Pr3Sm2In2Sn5Bi2 [P1]; ML-r2SCAN; reflectivity for light of wavelength 650 nm 57 %
sodium hexafluorophosphate (NaPF₆) [#148]; ML-r2SCAN; glass limit of κ_lat 0.75 W m-1 K-1
yttrium vanadium germanide (YVGe₂) [#123]; ML-r2SCAN; imaginary dielectric function ε2 (interband only) at 1.25 eV 25
Y₆ZnGa₃ intermetallic [#11]; ML-r2SCAN; rms band velocity at the Fermi level 1.8 ×10⁵ m/s